Estimates from a network trained on simulations for materials that may not exist

ML-r²SCAN predicts that K3AgCr2O8 (P-3m1) has an electronic dielectric constant of 3.36.

ML-RPBE gives Nb3PaO(010) (Cmcm) a N adsorption energy (RPBE) of -2.21 eV.

ML-r²SCAN gives O2Ni3Si (P6_3/mmc) a resistivity ρ at 300 K of 32.6 μΩ cm.

ML-r²SCAN predicts that Li2ZnGeSe2S2 (Pmn2_1) (remark: without LO-TO splitting) has a highest-frequency Γ mode without LO–TO splitting of 407 cm-1.

ML-r2SCAN+rVV10 gives Pb(001) on Hf-ended SrHfO3(010) (orthorhombic perovskite structure) (remark: this method failed a lab check) a work of separation W_sep of 0.55 J/m^2.

ML-r2SCAN+rVV10 with HSE06 band edges predicts that Cu6Sn5 (100) (C2/c) deposited on HfO2 (10-1) (P2_1/c) (remark: this method failed a lab check) has an n-type Schottky barrier height of 2.09 eV.

ML-r²SCAN predicts that a dilute Ni impurity in gold (Au) (Fm-3m) has an enthalpy of solution from the pure element of 0.54 eV.

ML-r²SCAN predicts that the amorphous SiO2/HfO2 interface modified by an oxide layer of 75 at.% V and 25 at.% Al on a cation basis (remark: a learned potential made the glass; this method failed a lab check; the HfO2 is largely crystalline) has a threshold voltage shift ΔVth of -0.069 V.

ML-HSE06 gives Ca3Al2Ga2Sn3O15 (P1) an electronic dielectric constant of 3.38.

ML-r2SCAN+rVV10 with HSE06 band edges gives a film of Cu (001) on BaF2 (110) (fluorite type) an n-type Schottky barrier height of 3.67 eV.

ML-HSE06 predicts that Na3CrN3 (Cmc2_1) has a predicted band gap of 1.98 eV.

ML-HSE06 gives a substitutional Li impurity at the Sr site in SrMg2Bi2 (P-3m1) (remark: further charges may be stable) an ε(0/-) − Ev of 0.01 eV.